## CuPd (110)/rock salt-type CaO (001)
ML-r²SCAN+rVV10 with HSE06 band edges results
Schottky barrier height for electrons: 3.0 eV